Estimated by a model fitted to DFT

Mn_i diffusion in 4H-silicon carbide (neutral charge state) was studied in ML-predicted r2SCAN meta-GGA, where its migration barrier equals 2.51 eV. W_i diffusion in corundum alumina (6+ charge state) was studied in ML-estimated r2SCAN meta-GGA, where its migration barrier equals 4.9 eV. Within ML-estimated HSE06 hybrid DFT, interstitial oxygen next to a substitutional magnesium impurity at the hafnium site in monoclinic hafnium oxide is found to have a binding energy Eb (positive if bound) for neutral defects of 1.41 eV. A chromium interstitial defect next to a substitutional carbon impurity at the nitrogen site in h-boron nitride was studied in estimated HSE06 hybrid DFT, where its binding energy Eb (positive if bound) for Fermi energy at the conduction band edge equals 0.53 eV. A substitutional nitrogen impurity at the silicon site next to a substitutional gallium impurity at the silicon site in zinc-blende SiGe (space group F-43m) (chemically ordered alloy) was studied in ML-HSE06 hybrid DFT, where its binding energy Eb (positive if bound) for neutral defects equals 0.87 eV. A fluorine interstitial defect next to a substitutional carbon impurity at the gallium site in wurtzite gallium nitride was studied in estimated HSE06 hybrid DFT (remark: shallow levels aren't counted), where its transition level ε(+/0) measured from the VBM equals 0.93 eV. Within ML-predicted r2SCAN meta-GGA, migration of the As_Si–V_Si pair in diamond-cubic silicon (1+ charge state) is found to have a migration barrier of 1.08 eV. Within estimated HSE06 hybrid DFT, a beryllium interstitial defect next to a substitutional nitrogen impurity at the oxygen site in α-quartz silica (remark: shallow levels aren't counted) is found to have a transition level ε(+/−) measured from the VBM of 6.66 eV. A substitutional calcium impurity at the gallium site next to a substitutional boron impurity at the gallium site in β-gallium oxide was studied in estimated HSE06 hybrid DFT (remark: shallow levels aren't counted), where its transition level ε(+/0) measured from the VBM equals 0.66 eV. Migration of the Sc_Co–V_Co pair in hcp cobalt was studied in ML-predicted r2SCAN meta-GGA, where its migration barrier equals 1.09 eV. Within ML-estimated r2SCAN meta-GGA, interstitial vanadium diffusion in monoclinic zirconia (5+ charge state) is found to have a migration barrier of 2 eV. Within ML-HSE06 hybrid DFT, an iron interstitial defect next to a substitutional hafnium impurity at the zinc site in B4 zinc oxide is found to have a binding energy Eb (positive if bound) for neutral defects of 0.04 eV. A substitutional hafnium impurity at the indium site next to a substitutional arsenic impurity at the indium site in bixbyite indium oxide was studied in ML-HSE06 hybrid DFT, where its binding energy Eb (positive if bound) for neutral defects equals 0.25 eV. Within ML-predicted HSE06 hybrid DFT, a substitutional rhenium impurity at the aluminum site next to a substitutional arsenic impurity at the nitrogen site in wurtzite aluminum nitride (space group P63mc) (remark: shallow levels aren't counted) is found to have an acceptor ionization energy (0/−) of 4.52 eV. Within ML-HSE06 hybrid DFT, migration of the Hf_Be–V_Be pair in wurtzite beryllium oxide (2- charge state) is found to have a migration barrier of 2.48 eV. Within estimated r2SCAN meta-GGA, Cr_i diffusion in diamond-cubic carbon (3+ charge state) is found to have a migration barrier of 2.13 eV. F_i diffusion in rutile titanium dioxide (1+ charge state) was studied in estimated r2SCAN meta-GGA, where its migration barrier equals 1.55 eV.